Approximate values from a learned model for possibly hypothetical materials (not first-principles results)

| Compound | Symmetry | Theory | DOS(EF) [per eV per atom] |
|---|---|---|---|
| PdCa4Sr | Immm, #71 | ML-r²SCAN | 0.8 |